Estimated by a model fitted to DFT

estimated HSE06 run on monoclinic HfO2 in P21/c, vacancy of Hf next to interstitial O finished: binding energy (positive if they attract) (Fermi level at the host's own trapped hole's level) = 0.66 eV
ML-HSE06 run on alpha-quartz SiO2 in P3221, interstitial Li atom and one As atom in place of a host O atom side by side (remark: shallow levels aren't counted) finished: +2/+1 transition level relative to the CBM (downward) = 6.3 eV
estimated HSE06 run on wurtzite GaN in P63mc, O substituting for N paired with a Re atom occupying a Ga site finished: binding energy with pair and constituents neutral = 1.11 eV
ML-r2SCAN run on ZrO2 in P21/c, Sc migration by the interstitial mechanism, monoclinic, charge +1 finished: kinetic barrier to long-range diffusion = 2.38 eV